Surrogate-model predictions

{"compound": "I4/mcm Ta2B(101) on P4/mmm PdHg(110)", "method": "surrogate r2SCAN+rVV10", "work of separation [J/m²]": 3.19}
{"compound": "P6/mmm MgB2(10-10) on Fm-3m KCl(110)", "method": "surrogate r2SCAN+rVV10", "remark": "this method failed a lab check: work of separation", "work of separation [J/m²]": 0.65}
{"compound": "Zn(0001) on MgTiO3(10−14) (ilmenite structure)", "method": "surrogate r2SCAN+rVV10", "remark": "this method failed a lab check: a work of adhesion's change between two substrates", "work of separation [J/m²]": 0.56}
{"compound": "cubic Mo₃Ge(100) on tetragonal Ba₂PbO₄(001)", "method": "surrogate r2SCAN+rVV10", "remark": "this method failed a lab check: work of separation", "work of separation [J/m²]": 2.5}
{"compound": "cubic AgBr(100) on orthorhombic Sb₂Se₃(100)", "method": "surrogate r2SCAN+rVV10", "work of separation [J/m²]": 0.38}
{"compound": "cubic ZrRh₃(110) on orthorhombic BaMgF₄(010)", "method": "surrogate r2SCAN+rVV10", "remark": "this method failed a lab check: work of separation", "work of separation [J/m²]": 1.14}
{"compound": "tetragonal Nb₅Si₃(101) on hexagonal HfB₂(112̄0)", "method": "surrogate r2SCAN+rVV10", "work of separation [J/m²]": 4.44}
{"compound": "cubic TiIr₃(100) on β-BaCu₄S₃(010)", "method": "surrogate r2SCAN+rVV10", "remark": "this method failed a lab check: work of separation", "work of separation [J/m²]": 2.25}
{"compound": "tetragonal Pd₄Se(100) on α-Al(110)", "method": "surrogate r2SCAN+rVV10", "work of separation [J/m²]": 4.5}
{"compound": "B2 YAg(100) on D03 LaMg₃(100)", "method": "surrogate r2SCAN+rVV10", "work of separation [J/m²]": 2.25}
{"compound": "P21/c Bi2O3(10-1) on Pnma Sr2Si(001)", "method": "surrogate r2SCAN+rVV10", "work of separation [J/m²]": 1.47}
{"compound": "orthorhombic TiGe₂(010) on rhombohedral Sb₂Te₃(0001)", "method": "surrogate r2SCAN+rVV10", "remark": "this method failed a lab check: work of separation", "work of separation [J/m²]": 0.59}
{"compound": "P41212 Ti5Si4(101) on Pm-3m HfRu(110)", "method": "surrogate r2SCAN+rVV10", "work of separation [J/m²]": 3.83}
{"compound": "K(110)–WB(112) (α-MoB type) interface", "method": "surrogate r2SCAN+rVV10", "remark": "this method has passed no lab check, and failed one on pairs that react", "work of separation [J/m²]": 1.22}
{"compound": "antiperovskite Ti₃AlC(110) on monoclinic Ta₆S(001)", "method": "surrogate r2SCAN+rVV10", "work of separation [J/m²]": 4.88}
{"compound": "C2/m Lu2Si2O7(110) on P-3m1 SnS2(0001)", "method": "surrogate r2SCAN+rVV10", "work of separation [J/m²]": 0.25}
{"compound": "C40 TaGe₂(0001) on hexagonal SrIn₂P₂(0001)", "method": "surrogate r2SCAN+rVV10", "remark": "this method failed a lab check: work of separation", "work of separation [J/m²]": 1.98}
{"compound": "B2 TiRe(110) on β-W(110)", "method": "surrogate r2SCAN+rVV10", "work of separation [J/m²]": 5.73}
{"compound": "Ru(0001)–MoSi₂(001) (molybdenum disilicide type) interface", "method": "surrogate r2SCAN+rVV10", "remark": "this method has passed no lab check, and failed one on pairs that react", "work of separation [J/m²]": 4.68}
{"compound": "cubic ZrC(100) on CsCl-type SmRh(110)", "method": "surrogate r2SCAN+rVV10", "work of separation [J/m²]": 2.55}
{"compound": "hexagonal Zr₅Si₃(101̄0) on α-SrTa₂O₆(001)", "method": "surrogate r2SCAN+rVV10", "remark": "this method failed a lab check: work of separation", "work of separation [J/m²]": 2}
{"compound": "Ru(0001)–Ti-terminated Ti₂SnC(0001) (211 MAX type) interface", "method": "surrogate r2SCAN+rVV10", "remark": "this method has passed no lab check, and failed one on pairs that react", "work of separation [J/m²]": 5.59}
{"compound": "hexagonal SrCuAs(0001) on hexagonal CaAgAs(101̄0)", "method": "surrogate r2SCAN+rVV10", "work of separation [J/m²]": 1.71}
{"compound": "P63/mmc Nb4AlC3(0001) on Imm2 SrSi6N8(110)", "method": "surrogate r2SCAN+rVV10", "remark": "this method failed a lab check: work of separation", "work of separation [J/m²]": 3.73}
{"compound": "fcc Pd(110) on orthorhombic ScGe(001)", "method": "surrogate r2SCAN+rVV10", "work of separation [J/m²]": 3.83}
{"compound": "tetragonal Ta₃B₂(110) on cubic LaNi₂(111)", "method": "surrogate r2SCAN+rVV10", "work of separation [J/m²]": 3.45}
{"compound": "cubic ZrN(100) on orthorhombic Sr₂Ge(010)", "method": "surrogate r2SCAN+rVV10", "remark": "this method failed a lab check: work of separation", "work of separation [J/m²]": 1.1}
{"compound": "cubic SrPd₂(100) on Ruddlesden-Popper Ca₃Ti₂O₇(100)", "method": "surrogate r2SCAN+rVV10", "remark": "this method failed a lab check: work of separation", "work of separation [J/m²]": 1.35}
{"compound": "Mo(110) on RuB2(110) (ruthenium diboride structure)", "method": "surrogate r2SCAN+rVV10", "remark": "this method has passed no lab check, and failed one on pairs that react", "work of separation [J/m²]": 5.01}
{"compound": "cubic ZnFe₂O₄(100) on orthorhombic CuSbS₂(001)", "method": "surrogate r2SCAN+rVV10", "work of separation [J/m²]": 1.26}
{"compound": "orthorhombic AuSn₄(010) on orthorhombic V₃B₄(110)", "method": "surrogate r2SCAN+rVV10", "work of separation [J/m²]": 2.04}
{"compound": "I41md TaP(001) on P6/mmm YB2(10-10)", "method": "surrogate r2SCAN+rVV10", "work of separation [J/m²]": 6.56}